A fitted model's guesses (not simulated directly)

With ML-r2SCAN, we obtain for C₅H₃Br₂N (Pnma, no. 62) (temperature: 300 K) a k_L (no isotope scattering) of 1.24 W/m-K.